# Predictions of a model fitted to DFT

Formula	Space group	System	Theory	Remark	Result
CaScAgGa	Cmc21	-	ML-DFT-r2SCAN	-	bulk modulus 56 GPa
hexagonal Mo2N	P63/mmc, hexagonal	neutral point defect V_{N}, at the N-rich extreme	ML-DFT-r2SCAN	-	formation enthalpy 1.91 eV
NaNbO3/KTaO3 (substrate: KTaO3(001))	-	-	an ML model of a dielectric-dependent hybrid with spin–orbit coupling	this method failed a lab check	conduction band discontinuity ΔE_c (positive if higher in KTaO3) 0.41 eV
1L MoS2–a-SrO interface	-	-	ML-r2SCAN with hybrid band edges	a learned potential made the glass; this method failed a lab check	conduction band offset (CBO, SrO minus MoS2) 2.73 eV
film of β-MoTe2(001) on cubic CdS(100)	-	-	ML-r2SCAN+rVV10 with HSE06 band edges	this method failed a lab check	n-type Schottky barrier height 1.11 eV
orthorhombic LaIr5Si2	Immm, orthorhombic	(001) facet	an ML model of the study of adsorption in HSE06+D4 (starting from r2SCAN's structures)	-	H* adsorption energy ΔE_ads (hybrid DFT, HSE06+D4) -0.99 eV
orthorhombic AlIn2GaAgAu2Se8	Fddd, orthorhombic	-	ML-r2SCAN+rVV10	-	bulk modulus 57 GPa
In0.69Zn0.21W0.1O1.545 glass	-	-	ML-r2SCAN with HSE06's shift	a learned potential made the glass; this method failed a lab check	predicted band gap energy by the Tauc method 2.68 eV